{"formula": "CuAl(10-1) (C2/m)/Cu3TaS4(110) (P-43m) junction", "xc": "ML-r2SCAN+rVV10", "remark": "this method failed a lab check", "separation work [J/m^2]": 1.30}
{"formula": "Al(111) (Fm-3m)/TbTe(100) (Fm-3m) junction", "xc": "ML-r2SCAN+rVV10", "remark": "this method failed a lab check", "separation work [J/m^2]": 1.13}
{"formula": "Fe3Al(110) (Fm-3m)/AlN(10-10) (P63mc) junction", "xc": "ML-r2SCAN+rVV10", "remark": "this method failed a lab check", "separation work [J/m^2]": 2.43}
{"formula": "BaTe3(101) (P-421m)/YPt3(111) (Pm-3m) junction", "xc": "ML-r2SCAN+rVV10", "remark": "this method failed a lab check", "separation work [J/m^2]": 1.83}
{"formula": "AlP(100) (F-43m)/LiGa(111) (Fd-3m) junction", "xc": "ML-r2SCAN+rVV10", "remark": "this method failed a lab check", "separation work [J/m^2]": 1.61}
{"formula": "Ba2Bi2O5(10-1) (P21/c)/YCuS2(100) (Pnma) junction", "xc": "ML-r2SCAN+rVV10", "remark": "this method failed a lab check", "separation work [J/m^2]": 0.86}
{"formula": "Cu(111) (Fm-3m)/KYS2(10-14) (R-3m) junction, coincidence cell 3", "xc": "ML-r2SCAN+rVV10", "remark": "this method failed a lab check", "separation work [J/m^2]": 0.93}
{"formula": "Fm-3m NdS(100) on Fd-3m C(110)", "xc": "ML-r2SCAN+rVV10", "remark": "this method failed a lab check", "separation work [J/m^2]": 2.45}
{"formula": "GaN(11-20) (P63mc)/MnTiO3(01-12) (R-3) junction, coincidence cell 2", "xc": "ML-r2SCAN+rVV10", "remark": "this method failed a lab check", "separation work [J/m^2]": 2.59}
{"formula": "Fm-3m Pt(111) on F-43m NiMnSb(110)", "xc": "ML-r2SCAN+rVV10", "remark": "this method failed a lab check", "separation work [J/m^2]": 3.67}
{"formula": "P6/mmm TaB2(0001) on Pnma SrSnO3(010)", "xc": "ML-r2SCAN+rVV10", "remark": "this method failed a lab check", "separation work [J/m^2]": 3.49}
{"formula": "R-3m PtCoO2(0001) on Fm-3m YSe(100)", "xc": "ML-r2SCAN+rVV10", "remark": "this method failed a lab check", "separation work [J/m^2]": 4.44}